1. triclinic PaFe4B (P1, triclinic): ML-GGA-PBEsol bulk modulus 194 GPa
2. triclinic HgLa2CoO6 (P-1, triclinic): ML-r2SCAN+U bulk modulus 125 GPa
3. orthorhombic La4Zn3Cu5Pd10S2 (Pbcm, orthorhombic): ML-r²SCAN bulk modulus 116 GPa
4. Mg4Ni2PtRh (Cmcm): ML-r²SCAN bulk modulus 111 GPa
5. trigonal SrMgOTe (P3m1, trigonal): ML-r²SCAN bulk modulus 49.2 GPa
6. monoclinic FrBa3GdTe3S11 (Cm, monoclinic): ML-r2SCAN+rVV10 bulk modulus 30.2 GPa
7. SrPd3Sb2 (P6/mmm): ML-r²SCAN bulk modulus 92 GPa
8. Mg2SeS (P4/mmm): ML-r²SCAN bulk modulus 72 GPa
9. tetragonal Y2MgS3 (I4/mmm, tetragonal): ML-r²SCAN bulk modulus 88 GPa
10. trigonal Y7PdIr16O48 (P31m, trigonal): ML-r²SCAN bulk modulus 152 GPa
11. rhombohedral K4Ho3ThBiTe9Se (R-3m, rhombohedral): ML-r2SCAN+rVV10 bulk modulus 31.8 GPa
12. rhombohedral Co3TeO8 (R-3m, rhombohedral): ML-r2SCAN+U+rVV10 bulk modulus 89 GPa